Surrogate-model predictions

Q: What does surrogate r²SCAN+rVV10 give for the CsBr (110) (Pm-3m)/Cu<sub>2</sub>GeS<sub>3</sub> (010) (Cc) interface?
A: The ideal work of separation (W<sub>sep</sub>) is 0.32 J/m^2.

Q: What does surrogate r²SCAN+rVV10 give for the Cu (110) (Fm-3m)/AuZn (111) (Pm-3m) interface?
A: The ideal work of separation (W<sub>sep</sub>) is 2.79 J/m^2.

Task: estimate the surrogate r²SCAN+rVV10 result for Im-3m Nb(110) on Immm Nb3B4(001).
Answer: ideal work of separation (W<sub>sep</sub>) 4.23 J/m^2

Q: What does surrogate r²SCAN+rVV10 give for the AgLaOS (102) (P4/nmm)/CaHI (001) (P4/nmm) interface?
A: The ideal work of separation (W<sub>sep</sub>) is 0.41 J/m^2.

Task: estimate the surrogate r²SCAN+rVV10 result for F-43m AgI(110) on F-43m BAs(100).
Answer: ideal work of separation (W<sub>sep</sub>) 0.37 J/m^2

Q: What does surrogate r²SCAN+rVV10 give for the PbTe (100) (Fm-3m)/SnO<sub>2</sub> (100) (P4<sub>2</sub>/mnm) interface?
A: The ideal work of separation (W<sub>sep</sub>) is 0.47 J/m^2.

Q: What does surrogate r²SCAN+rVV10 give for the Bi<sub>2</sub>GeO<sub>5</sub> (100) (Cmc2<sub>1</sub>)/HfS<sub>3</sub> (001) (P2<sub>1</sub>/m) interface?
A: The ideal work of separation (W<sub>sep</sub>) is 0.26 J/m^2.

Q: What does surrogate r²SCAN+rVV10 give for the Cr (100) (Im-3m)/AgI (100) (F-43m) interface (remark: this method failed a lab check: work of separation)?
A: The ideal work of separation (W<sub>sep</sub>) is 1.3 J/m^2.

Q: What does surrogate r²SCAN+rVV10 give for the ZrB<sub>2</sub> (10-11) (P6/mmm)/V<sub>3</sub>Sn (100) (Pm-3n) interface?
A: The ideal work of separation (W<sub>sep</sub>) is 3.88 J/m^2.

Task: estimate the surrogate r²SCAN+rVV10 result for the Cu (111) (Fm-3m)/RbHoSe<sub>2</sub> (10-11) (R-3m) interface (remark: this method failed a lab check: work of separation).
Answer: ideal work of separation (W<sub>sep</sub>) 0.79 J/m^2

Q: What does surrogate r²SCAN+rVV10 give for the PdGe (111) (Pnma)/MgB<sub>4</sub> (001) (Pnma) interface (remark: this method failed a lab check: work of separation)?
A: The ideal work of separation (W<sub>sep</sub>) is 2.72 J/m^2.

Task: estimate the surrogate r²SCAN+rVV10 result for the TiRe (110) (Pm-3m)/CoSi<sub>2</sub> (110) (Fm-3m) interface.
Answer: ideal work of separation (W<sub>sep</sub>) 4.88 J/m^2

Task: estimate the surrogate r²SCAN+rVV10 result for the Ta<sub>2</sub>C (01-11) (P-3m1)/MnAs (10-11) (P6<sub>3</sub>/mmc) interface.
Answer: ideal work of separation (W<sub>sep</sub>) 2.8 J/m^2

Q: What does surrogate r²SCAN+rVV10 give for the ZrOS (110) (P2<sub>1</sub>3)/Ca<sub>3</sub>SnO (110) (Pm-3m) interface?
A: The ideal work of separation (W<sub>sep</sub>) is 1.17 J/m^2.

Q: What does surrogate r²SCAN+rVV10 give for the B<sub>13</sub>C<sub>2</sub> (0001) (R-3m)/PrMg (111) (Pm-3m) interface?
A: The ideal work of separation (W<sub>sep</sub>) is 4.44 J/m^2.

Task: estimate the surrogate r²SCAN+rVV10 result for the LuIr<sub>2</sub> (111) (Fd-3m)/Te<sub>4</sub>O<sub>9</sub> (0001) (R-3) interface (remark: this method failed a lab check: work of separation).
Answer: ideal work of separation (W<sub>sep</sub>) 3.48 J/m^2

Q: What does surrogate r²SCAN+rVV10 give for the cubic Rb₂PtCl₆ (111)/β-Zr₂N₂S (0001) interface?
A: The ideal work of separation (W<sub>sep</sub>) is 0.49 J/m^2.

Q: What does surrogate r²SCAN+rVV10 give for the CdSnAs<sub>2</sub> (100) (I-42d)/KN<sub>3</sub> (001) (I4/mcm) interface?
A: The ideal work of separation (W<sub>sep</sub>) is 0.45 J/m^2.

Task: estimate the surrogate r²SCAN+rVV10 result for the Ta<sub>2</sub>C (10-10) (P-3m1)/AgAlO<sub>2</sub> (11-20) (P6<sub>3</sub>/mmc) interface (remark: this method failed a lab check: work of separation).
Answer: ideal work of separation (W<sub>sep</sub>) 3.48 J/m^2

Q: What does surrogate r²SCAN+rVV10 give for the Al (111)/rutile-type GeO<sub>2</sub> (101) interface (remark: this method failed a lab check: a work of adhesion's change between two substrates)?
A: The separation work is 2.35 J/m^2.

Q: What does surrogate r²SCAN+rVV10 give for the Bi (01-12) (R-3m)/CaPtO<sub>3</sub> (001) (Cmcm) interface (remark: this method failed a lab check: work of separation)?
A: The ideal work of separation (W<sub>sep</sub>) is 1.12 J/m^2.

Q: What does surrogate r²SCAN+rVV10 give for the Zn (0001) (P6<sub>3</sub>/mmc)/Nb<sub>2</sub>B<sub>3</sub> (111) (Cmcm) interface?
A: The ideal work of separation (W<sub>sep</sub>) is 2.38 J/m^2.

Q: What does surrogate r²SCAN+rVV10 give for the InTaO<sub>4</sub> (010) (P2/c)/MgV<sub>2</sub>O<sub>6</sub> (001) (C2/m) interface?
A: The ideal work of separation (W<sub>sep</sub>) is 1.05 J/m^2.

Task: estimate the surrogate r²SCAN+rVV10 result for the In (001) (I4/mmm)/Fe<sub>2</sub>O<sub>3</sub> (01-12) (R-3c) interface (remark: this method failed a lab check: work of separation).
Answer: ideal work of separation (W<sub>sep</sub>) 0.91 J/m^2